Machine-learning estimates, not calculations

According to ML-estimated r²SCAN+rVV10, Hf(101̄1) (P6₃/mmc) deposited on Ba₄As₂O(110) (I4/mmm) (remark: this method failed a lab check: work of separation) has a W_sep of 1.15 J/m2. At the ML-estimated r²SCAN+rVV10 level, a Sr(001) coating on SrO(001) (remark: this method failed a lab check: a work of adhesion's change between two substrates) shows a W_sep of 0.56 J/m2. At the ML-estimated r²SCAN+rVV10 level, a NiAl(110) coating on B-ended ScB₂(0001) (remark: this method has passed no lab check, and failed one on pairs that react) shows a W_sep of 4.06 J/m2. At the ML-estimated r²SCAN+rVV10 level, Fm-3m CoSi2(110) on P4/nmm BiOBr(001) (remark: this method failed a lab check: work of separation) shows a W_sep of 0.33 J/m2.